ML-DFT (r2SCAN) predicts that Al₅Rh₆Mn [No. 115] has an atomic volume of 13.4 Å³/atom.
ML-rev-vdW-DF2 gives Ge15CH64 [P1] an atomic volume of 12.7 Å³/atom.
ML-DFT (r2SCAN) predicts that Y4WZn [F-43m] has an atomic volume of 25.9 Å³/atom.
ML-r2SCAN+rVV10 predicts that SnRhTe [No. 198] has an atomic volume of 22.3 Å³/atom.